Rough figures, taken from calculations and perturbed at random

* HfO2 (space group Pca21), Mg on Hf's site next to Ti on Hf's site: approximate HSE06 transition level above valence band (-2/-3) 4.26 eV